Estimates, from a fitted model

# ML-estimated thermal conductivity [W/mK]; ML-estimated formation enthalpy [eV per atom]; ML-estimated temperature of fusion [K]; ML-estimated Debye temperature [K]; ML-estimated volume per atom [Å³]
RbSn3Pb2Br17 (rubidium tin lead bromide) | 0.350, -0.97, 544, 114, 35
GeTeAs2 | 1.67, -0.10, 814, 220, 24
CsSmSe2 (cesium samarium selenide) | 1.53, -1.99, 1696, 199, 33
SrBiPbSe3F (space group P4/nmm) | 0.70, -1.39, 1164, 185, 26
Cs0.4Tl0.6Br (cesium thallium bromide) | 0.312, -1.36, 736, 111, 38
BaLi9Nb3CrO16 | 1.64, -2.60, 1352, 501, 10.9
Cs5Br7 (cesium bromide) | 0.52, -1.88, 724, 112, 43
ordered GeSe0.5Te1.5 (space group Cm) | 1.38, -0.17, 733, 157, 30